Machine-learning estimates, not calculations

compound; theory; remark; interfacial work of separation [J m-2]
fcc Cu(100)/hcp Lu(10-11) junction; surrogate r²SCAN+rVV10; -; 3.19
tetragonal SnF4(001)/trigonal SrMg2Bi2(0001) junction; surrogate r²SCAN+rVV10; -; 0.88
Fm-3m Co2FeAl(100) on P63/mcm Hf5Si3(10-10); surrogate r²SCAN+rVV10; -; 4.41
trirutile ZnSb2O6(101)/half-Heusler LiAlGe(110) junction; surrogate r²SCAN+rVV10; -; 2.16
CuZn(110)/α-silicon nitride-structured Si3N4(10−10); surrogate r²SCAN+rVV10; this method failed its lab check; 2.1
aragonite-type LaBO3(100)/orthorhombic Cs2Se3(010) junction; surrogate r²SCAN+rVV10; -; 0.41
orthorhombic TlF(100)/c-BN(110) junction; surrogate r²SCAN+rVV10; -; 0.39
α-AlAsO4(0001)/orthorhombic Ca3VN3(010) junction; surrogate r²SCAN+rVV10; -; 1.87
Cmcm YGe3(001) on Pm-3m SrMg(111); surrogate r²SCAN+rVV10; -; 1.74
P43212 Y2Ge2O7(001) on Fm-3m LuN(100); surrogate r²SCAN+rVV10; -; 1.39
Pm-3m NdZn(111) on Fd-3m PrMg2(111); surrogate r²SCAN+rVV10; -; 2.1
Cmcm AgCuS(100) on I4/mcm CsN3(100); surrogate r²SCAN+rVV10; -; 0.4
Pd(111) on Si-ended Mo5Si3(110) (W5Si3 structure); surrogate r²SCAN+rVV10; this method has passed no lab check, and failed one on pairs that react; 4.2
CuZn(110)/LiNbO3(11−20); surrogate r²SCAN+rVV10; this method failed a lab check: a work of adhesion's change between two substrates; 0.74
tetragonal Hf3Ge2(110)/tetragonal BiOI(001) junction; surrogate r²SCAN+rVV10; this method failed a lab check: work of separation; 0.7
η′-Cu6Sn5(001)/orthorhombic La3TaO7(001) junction; surrogate r²SCAN+rVV10; this method failed a lab check: work of separation; 1.17